Machine-learning estimates, not calculations

crystal  symmetry  case  theory  remark  result
diamond  -  complex of a Lu_C substitution and magnesium replacing a carbon atom  surrogate HSE06  shallow levels aren't counted  transition level above valence band (0/-1) 3.04 eV
rutile GeO2  P42/mnm  vacancy on the Ge site beside Na substituting for Ge  surrogate HSE06  -  binding energy (positive if they attract) (Fermi level at the valence band's top) 2.73 eV
zinc-blende GaP  -  C on Ga's site next to Cu on Ga's site  surrogate HSE06  shallow levels aren't counted  0/-1 ionization level above the VBM 0.51 eV
bulk hexagonal BN  -  -2 state of interstitial Se  ML-predicted r2SCAN  -  rate-limiting migration barrier 0.53 eV
wurtzite ZnO  -  Sc_Zn substitutional defect immediately neighbouring the Ga-on-Zn substitution  estimated HSE06  -  binding energy (positive if they attract) (Fermi level at the valence band's top) -0.46 eV
rhombohedral LaAlO3  R-3c  complex of Ge on the Al site and Sc in place of one Al atom  estimated HSE06  -  binding energy evaluated at the valence band's top -0.06 eV
beta-Si3N4  P63/m  Sn_Si substitutional defect directly beside the Na interstitial  ML-estimated HSE06  -  binding energy (positive if they attract) (Sn_Si(-2) + Na_i(+1) → Sn_Si–Na_i(-1)) 1.85 eV
wurtzite AlN  -  S_N-W_Al pair  ML-estimated HSE06  -  association energy for S_N(+1) + W_Al(-1) → S_N–W_Al(0) 1.49 eV